Machine-learning estimates for materials that may not exist (not first-principles results):

[ML-r2SCAN+U shifted to the HSE06 gap] orthorhombic GeMo₃(BO₃)₄ (Cmce): refractive-index anisotropy at 589 nm = 0.090
[ML-r2SCAN+rVV10 shifted to the HSE06 gap] tetragonal Fr₃AgCd₂Br₈ (P4₂/mcm): refractive-index anisotropy at 589 nm = 0.0220
[ML-r2SCAN+rVV10 shifted to the HSE06 gap] rhombohedral RbYZnSe₃ (R3m): refractive-index anisotropy at 589 nm = 0.179
[ML-r2SCAN+rVV10 shifted to the HSE06 gap] hexagonal Ge₄S₉ (P-6): refractive-index anisotropy at 589 nm = 0.149